Formula & Symmetry & Theory & Result \\
\hline
K₃Cu₃Bi₂ & R3̄m, #166 & ML-r2SCAN & average LTC at 300 K excluding isotope scattering, from r2SCAN Boltzmann transport calculations 0.5 W m⁻¹ K⁻¹ \\
Pd2Nb3Co2 & C2/m & ML-r2SCAN & plasma frequency 2.9 eV \\